# Learned estimates of DFT results for real and hypothetical materials (not simulated directly)

Q: What does ML-r²SCAN+U give for NaTi2V3Ge2O12 (P21/m)?
A: The vibrational free energy (100 K) is 69 meV/atom.

Task: estimate the ML-r²SCAN result for Cd2ZrTiGe2O10 (P-1).
Answer: vibrational free energy (100 K) 65 meV/atom

Q: What does ML-r²SCAN give for Zr9ZnGa4PdRh (P-421m)?
A: The vibrational free energy (100 K) is 22 meV/atom.

Task: estimate the ML-r²SCAN result for LaAs2N3 (P21/m).
Answer: vibrational free energy (100 K) 59 meV/atom

Task: estimate the ML-r²SCAN+U result for Na2NiO2 (Immm).
Answer: vibrational free energy (100 K) 56 meV/atom

Q: What does ML-r²SCAN give for YTlV2O8 (I-4m2)?
A: The vibrational free energy (100 K) is 67 meV/atom.

Q: What does ML-r²SCAN give for Zn2Ru3O8 (C2/m)?
A: The vibrational free energy (100 K) is 66 meV/atom.

Q: What does ML-r²SCAN give for Mg4B6O12Se (Cc)?
A: The vibrational free energy (100 K) is 109 meV/atom.